1. CAsSF5 (space group Pnma, no. 62): ML-r2SCAN meta-GGA electronic dielectric permittivity εel (r2SCAN meta-GGA) 2.24
2. K2Ti3Si9W2O31 (space group P-1): ML-r2SCAN meta-GGA electronic dielectric permittivity εel (r2SCAN meta-GGA) 3.07
3. ordered CaTe0.75S0.25 (space group Imm2, no. 44): ML-HSE06 hybrid DFT electronic dielectric constant 4.19
4. sodium lanthanum bismuth sulfide Na2LaBiS4 (space group P2/m, no. 10): ML-HSE06 hybrid DFT electronic dielectric constant 5.97
5. CsB3S5 (space group R-3c): ML-r2SCAN meta-GGA electronic dielectric permittivity εel (r2SCAN meta-GGA) 3.60
6. barium molybdenum oxide Ba3MoO6 (space group P2_1/c, no. 14): ML-r²SCANh electronic dielectric constant 4.29
7. BaAlO2(O2) (space group P1, no. 1): ML-r2SCAN meta-GGA electronic dielectric permittivity εel (r2SCAN meta-GGA) 3.06
8. Li2UTeO7 (space group P21/c): ML-r2SCAN meta-GGA electronic dielectric permittivity εel (r2SCAN meta-GGA) 3.90
9. Hf2Zr3Tl5Ag15Te20 (space group Pm, no. 6): ML-r²SCAN and r²SCAN+rVV10 electronic dielectric constant 9.7
10. strontium tantalum oxide Sr4Ta2O9 (space group P6_3/m, no. 176): ML-r2SCAN meta-GGA electronic dielectric constant 3.42
11. SbAsPCl13 (space group Cmc21): ML-HSE06, on the structure from r²SCAN+rVV10 ε∞ (HSE06) 3.09
12. calcium manganese tungsten oxide CaMnW2O8 (space group C2/m, no. 12): ML-r²SCAN+U and HSE06 electronic dielectric constant 3.82
13. zinc cyanamide (space group I-4m2, no. 119): ML-r2SCAN meta-GGA electronic dielectric permittivity εel (r2SCAN meta-GGA) 3.57
14. Yb3ScGa4O12 (space group C2/m): ML-r2SCAN meta-GGA electronic dielectric permittivity εel (r2SCAN meta-GGA) 4.05
15. SiTiHfO6 (space group P4_2nm, no. 102): ML-HSE06 hybrid DFT electronic dielectric constant 4.57
16. Sr8CaBi3As2P (space group P1): ML-HSE06 hybrid DFT electronic dielectric constant 8.5
17. Cs3Cd3Se2S4 (space group P4_2/n, no. 86): ML-r²SCANh electronic dielectric constant 4.16
18. barium hafnium zinc oxide Ba2Hf3Zn2O10 (space group I4/mmm, no. 139): ML-r2SCAN meta-GGA electronic dielectric permittivity εel (r2SCAN meta-GGA) 4.29
19. C13H15ClO7 (space group P1): ML-r²SCAN and r²SCAN+rVV10 electronic dielectric constant 2.64
20. Na3Ti2Si3MoO15 (space group C2/c, no. 15): ML-r²SCAN+U and HSE06 electronic dielectric constant 3.54
21. Mg4Se3S (space group R3m): ML-HSE06 hybrid DFT electronic dielectric constant 4.09
22. BaV2GeSe2S2 (space group C2, no. 5): ML-r²SCAN and r²SCAN+rVV10 electronic dielectric constant 11.2
23. Al3AsSe3 (space group Cm, no. 8): ML-r2SCAN meta-GGA electronic dielectric permittivity εel (r2SCAN meta-GGA) 6.08
24. AgZn2GaO4 (space group I-42m): ML-r2SCAN meta-GGA electronic dielectric permittivity εel (r2SCAN meta-GGA) 4.79